Estimates from a network trained on simulations for real and hypothetical materials

crystal	functional	remark	Young's modulus [GPa]
amorphous Al82Zn18 oxynitride with 20% N	ML-r²SCAN+rVV10	a learned potential made the glass	157